Estimates, from a fitted model

For each compound: ML-estimated band gap [electronvolts]; ML-estimated elastic modulus E [GPa]
W2Se3S | 1.76 94
Bi2Te1.4Se1.6 | 0.24 49.1
LiCdAs | 0.60 81
RbCuBr3 (I4/mmm) | 1.66 19.3
Cs2HfBr6 | 4.20 17.6
Cl0.25Br0.75Se1.92 | 1.83 18.8
Ge0.97Sn0.03S | 1.56 49.7
Rb2SnBr0.29I5.71 (Fm-3m) | 1.31 13.1
NaLaP4O12 (C2/c) | 7.72 77
Sr2VBiO6 | 2.86 73
K2TiBr6 (Fm-3m) | 1.73 19.3
CoN3 | 2.16 170
Sb13Se17Br3 | 1.25 34.0
BaYAgS3 | 2.61 76
HfTeO | 1.23 81
NaNd2NbO6 (P21/c) | 3.93 142
Y1.79In0.21O3 | 5.33 173
Sn2SbS1.63Se0.37I3 | 1.56 24.9
Sc3GaS6 | 2.21 93
SmFe(SbO4)2 | 2.40 198
Ba0.564Ca1.316Ta15O32 | 0.42 194
Li2ZnSiSe4 | 3.08 46.1
BiOCl0.14Br0.86 | 2.75 58
CuCo(CN)4 | 3.08 30.1